Values estimated by a neural network for possibly hypothetical materials (not simulated directly)

## Cu2HgGeS4 in Pmn21, Li on Hg's site
ML-HSE results
remark: further charges may be stable
E_CBM - E(0/-): 1.14 eV

## Mg3MoAs6O21 in P3c1, As vacancy
ML-r²SCAN with HSE06 band edges results
remark: further charges may be stable
E_CBM - E(0/-): 1.53 eV

## Be2GeSiP4 in I-4, Al_Si
ML-HSE results
remark: further charges may be stable
E_CBM - E(0/-): 1.52 eV

## In2Te2S in I4_1md, F_Te
ML-HSE results
remark: further charges may be stable
E_CBM - E(0/-): 0.82 eV